{"compound": "Cu5V2O8", "space_group": "P-4", "system": "(111) surface", "method": "ML-r2SCAN+U", "surface energy [J/m²]": 0.51}
{"compound": "Ba9Mn7O20", "space_group": "C2/c", "system": "temperature: 300", "method": "ML-DFT (r2SCAN)", "mean lattice thermal conductivity with one isotope of each element at 300 K by the Boltzmann equation in r2SCAN [W/(m K)]": 2.64}
{"compound": "Ta2Pt3Se8", "space_group": "Pbam", "system": "Ru on Ta's site", "method": "ML-r2SCAN with HSE06 band edges", "remark": "further charges may be stable", "transition level above valence band (+1/0) [eV]": 0.55}
{"compound": "V", "space_group": "Im-3m", "system": "dilute Zn solute", "method": "ML-DFT (r2SCAN)", "heat of solution from its element [eV]": -0.05}